Rough figures, taken from calculations and perturbed at random

The Ba_Hf-Sr_Hf pair in monoclinic HfO2 was studied in approximate HSE06, where its energy lowering upon pairing, Ba_Hf(-2) + Sr_Hf(-2) → Ba_Hf–Sr_Hf(-4) equals -0.28 eV.
The Cl_C-V_C complex in 4H-SiC was studied in approximate HSE06 (remark: Cl_C–v_C(+1) has rearranged away from the named sites), where its transition level above valence band (+2/+1) equals 1.28 eV.